Surrogate-model predictions

zinc sulfide (F-43m, No. 216), As_i migration, zinc-blende, charge state +3 by ML-HSE06 → migration barrier 1.4 eV
HZO (Pc, No. 7), Cd_Hf–C_Zr, ordered alloy structure by ML-predicted HSE06 → Eb ((C_Zr-Cd_Hf)^{6-} from C_Zr^{4-} + Cd_Hf^{2-}, positive if bound) -0.51 eV
gallium phosphide (F-43m, No. 216), yttrium–vacancy pair moving on the gallium sublattice, zinc-blende, charge state -3 by estimated HSE06 → migration barrier 2.36 eV
4H-silicon carbide, V_C–Bi_Si by ML-estimated HSE06 (remark: shallow levels aren't counted) → (−/0) thermodynamic transition level above the valence band edge 2.05 eV
bixbyite indium oxide, Cl_O–Ca_In by ML-estimated HSE06 → Eb (n-type limit, EF = Ec, positive if bound) 0.6 eV
cubic yttrium oxide, Se_O–Ag_Y by estimated HSE06 → Eb ((Ag_Y-Se_O)^{-} from Ag_Y^{-} + Se_O^{0}, positive if bound) 1.56 eV
alpha-quartz SiO2 (P3221), Ag on Si's site next to Ga on Si's site by surrogate HSE06 (remark: shallow levels aren't counted) → (2−/−) thermodynamic transition level above the valence band edge 2.76 eV
sinoite (disilicon dinitride oxide), Sn_Si–F_O by estimated HSE06 (remark: shallow levels aren't counted) → (−/+) thermodynamic transition level below the conduction band edge 3.53 eV
InGaZnO4 (P2/m), interstitial Be next to interstitial Mn, an ordered alloy by ML-HSE06 (remark: shallow levels aren't counted) → (4+/5+) thermodynamic transition level above the valence band edge 0.69 eV
tungsten diselenide (P63/mmc, No. 194), Ge_i migration, bulk 2H, charge state +2 by ML-r²SCAN → migration barrier 1.43 eV
zincite (zinc oxide), In_Zn–C_O by estimated HSE06 → Eb ((C_O-In_Zn)^{+} from C_O^{0} + In_Zn^{+}, positive if bound) 0.23 eV
zircon (ZrSiO4), Y_Zr–In_Zr by ML-HSE06 → Eb (p-type limit, EF = Ev, positive if bound) 0.32 eV
monoclinic hafnium oxide (P21/c, No. 14), C_O–B_Hf by ML-estimated HSE06 → Eb (Fermi level at the host's own trapped hole's level, positive if bound) 2.65 eV
monoclinic zirconia (P21/c, No. 14), Mg_Zr–Ca_Zr by ML-predicted HSE06 → Eb (Fermi level at the host's own trapped hole's level, positive if bound) 0.42 eV
rhombohedral LaAlO3 (R-3c), O on Al's site next to P on O's site by surrogate HSE06 (remark: shallow levels aren't counted) → (3−/2−) thermodynamic transition level above the valence band edge 4.5 eV
wurtzite GaN (P63mc), vacancy of Ga next to interstitial C by ML-estimated HSE06 → Eb ((V_Ga-C_i)^{+} from V_Ga^{0} + C_i^{+}, positive if bound) 5.11 eV
cubic scandium oxide, H_i–Co_i by surrogate HSE06 (remark: shallow levels aren't counted) → (3+/4+) thermodynamic transition level above the valence band edge 0.88 eV
sphalerite zinc telluride, P_Zn–Hf_Zn by estimated HSE06 → Eb ((Hf_Zn-P_Zn)^{-} from Hf_Zn^{0} + P_Zn^{-}, positive if bound) 0.46 eV
diamond (carbon), Ti_C–Al_C by estimated HSE06 → Eb ((Al_C-Ti_C)^{2+} from Al_C^{+} + Ti_C^{+}, positive if bound) 2.85 eV
α-Al2O3 (R-3c), W on Al's site next to interstitial Li by ML-HSE06 (remark: shallow levels aren't counted) → (3+/4+) thermodynamic transition level above the valence band edge 2.09 eV
boron arsenide (F-43m, No. 216), Nb_i migration, zinc-blende, charge state +1 by ML-r²SCAN → migration barrier 1.9 eV
beryllium oxide (P63mc, No. 186), Ta_i migration, wurtzite, charge state +3 by ML-r²SCAN → migration barrier 2.27 eV
beta-Si3N4 (P63/m), B on Si's site next to interstitial C by ML-HSE06 (remark: shallow levels aren't counted) → (2−/−) thermodynamic transition level above the valence band edge 4.68 eV
wurtzite aluminum nitride, Ti_Al–As_N by surrogate HSE06 → Eb ((As_N-Ti_Al)^{3+} from As_N^{2+} + Ti_Al^{+}, positive if bound) -0.63 eV
A-type lanthanum oxide, Te_O–Te_O by ML-predicted HSE06 (remark: shallow levels aren't counted) → (4+/6+) thermodynamic transition level above the valence band edge 0.88 eV
molybdenite (molybdenum disulfide) (P63/mmc, No. 194), Fe_i–I_S by ML-predicted HSE06 → Eb (neutral defects, positive if bound) -0.03 eV
HfSiO4 (I41/amd), Br migration by the vacancy mechanism, zircon-type, on O's site, paired with a vacancy of O, charge -1 by estimated r²SCAN → migration barrier 4.49 eV
cuprite (cuprous oxide), Ti_Cu–Sn_Cu by surrogate HSE06 (remark: shallow levels aren't counted) → (0/+) thermodynamic transition level above the valence band edge 1.24 eV
CoSi2 (Fm-3m), Ga migration by the vacancy mechanism, fluorite-type, on Si's site, paired with a vacancy of Si by ML-estimated r²SCAN → migration barrier 2.05 eV
yttrium oxyfluoride (R-3m, No. 166), P_i migration, rhombohedral, charge state +1 by estimated r²SCAN → migration barrier 1.19 eV
silicon-I, pair made of interstitial vanadium and substitutional aluminum by ML-predicted HSE06 (remark: shallow levels aren't counted) → (0/+) thermodynamic transition level above the valence band edge 0.88 eV
fluorite ceria, O_i–Y_Ce by ML-estimated HSE06 → Eb (EF = Ev + Eg/2, positive if bound) 0.37 eV